Machine-learning estimates, not calculations

Formula  Method  Remark  Work of separation [J/m²]
Sb(0001)–scheelite-structured CaWO<sub>4</sub>(112) interface  surrogate r2SCAN+rVV10  this method failed a lab check: a work of adhesion's change between two substrates  0.33
Pm-3m MgAu(110) on P63/mmc Mg(0001)  surrogate r2SCAN+rVV10  -  1.63
Co<sub>2</sub>FeAl(110) [Fm-3m]/MgMoN<sub>2</sub>(10-12) [P6<sub>3</sub>/mmc]  surrogate r2SCAN+rVV10  this method failed a lab check: work of separation  2.76
HfSi<sub>2</sub>(010) [Cmcm]/MnPd(110) [P4/mmm]  surrogate r2SCAN+rVV10  -  3.47
V<sub>3</sub>Ge(100) [Pm-3n]/YB<sub>2</sub>(10-11) [P6/mmm]  surrogate r2SCAN+rVV10  -  3.82
Co<sub>2</sub>AlSi<sub>2</sub>(0001) [P-3m1]/NbSi<sub>2</sub>(10-11) [P6<sub>2</sub>22]  surrogate r2SCAN+rVV10  -  3.17
Pt<sub>2</sub>Ge<sub>3</sub>(001) [Pnma]/Ga<sub>2</sub>Te<sub>5</sub>(100) [I4/m]  surrogate r2SCAN+rVV10  this method failed a lab check: work of separation  0.71
K<sub>2</sub>Te(110) [Fm-3m]/PbS(100) [Fm-3m]  surrogate r2SCAN+rVV10  -  0.42